Calculated results with some random noise added

Formula  Symmetry  System  Theory  Remark  (6+/4+) charge transition level above the VBM [eV]
monoclinic hafnium oxide  No. 14  S_O–Ti_Hf  approximate HSE06  S_O–Ti_Hf(+6) may not be converged; the host may rearrange around S_O–Ti_Hf(+6)  0.49